| crystal | symmetry | case | functional | remark | result |
|---|---|---|---|---|---|
| Mn<sub>2</sub>Co<sub>2</sub>BaO<sub>8</sub> | R-3 | - | ML-r2SCAN+U | - | estimated VBM–CBM gap 2.25 eV |
| GaNb<sub>2</sub>CsO<sub>7</sub>(111) surface | Fd-3m | - | ML-RPBE | - | DFT (RPBE) adsorption energy for H* -0.37 eV |
| ZnBeGe<sub>2</sub>As<sub>4</sub> | I-4 | - | ML-LAK | - | E<sub>f</sub> -0.22 eV per atom |
| Mo<sub>3</sub>Si/a-HfO<sub>2</sub> gate stack, interfacial oxygen 7 nm⁻² | - | - | ML-r²SCAN | a learned potential made the glass | rigid work of separation 2.85 J/m2 |
| HgCaP<sub>2</sub>O<sub>7</sub> | P-1 | - | ML-r²SCAN | - | m<sub>h</sub> 3.4 m_0 |
| Ga<sub>2</sub>Ba<sub>3</sub>O<sub>6</sub> | R-3 | - | ML-r²SCAN | - | electronic dielectric permittivity ε<sub>el</sub> (r2SCAN meta-GGA) 3.50 |
| TiInN<sub>2</sub> | R3m | neutral V<sub>N</sub> center, in the nitrogen-rich limit | ML-r²SCAN | - | defect formation enthalpy ΔH<sub>f</sub> 0.58 eV |
| 4H-SiC covered by a-Nb<sub>0.6</sub>P<sub>0.4</sub>O<sub>2.5</sub> | - | - | ML-r2SCAN with hybrid band edges | a learned potential made the glass; this method failed a lab check | conduction-edge offset (barrier for electrons) 0.63 eV |
| CuTaAl<sub>2</sub> | P4/mmm | - | ML-r²SCAN | - | E<sub>f</sub> -0.24 eV per atom |
| bilayer HfTeSe | - | - | ML-r2SCAN+rVV10 | this method failed a lab check | work of separation W<sub>sep</sub> 0.287 J/m2 |
| HgTl<sub>2</sub>I<sub>4</sub> | P2<sub>1</sub> | - | ML-HSE06 | - | optical dielectric constant 5.43 |
| K9Y3Si12O32F2 | P-1 | - | ML-r2SCAN0 | - | static dielectric constant κ 6.32 |
| C<sub>7</sub>H<sub>9</sub>LiO<sub>9</sub>S | P-1 | V<sub>O</sub> center, growth conditions giving the lowest defect formation energy | ML-r2SCAN with HSE06 band edges | further charges may be stable | formation energy with the Fermi level at midgap 0.87 eV |
| NaTeO<sub>3</sub> | Pm-3m | - | ML-r²SCAN | - | shear modulus 70 GPa |
| ScNbNi2Sn2 | I-42d | - | ML-r2SCAN+rVV10 | without LO-TO splitting | ω<sub>max</sub>(Γ) 267 1/cm |
| V<sub>3</sub>Te | I-42m | tellurium–vanadium anti-site defect pair, charge: 0 | ML-r²SCAN | - | formation energy of a pair of neighbouring anti-site defects 3.13 eV |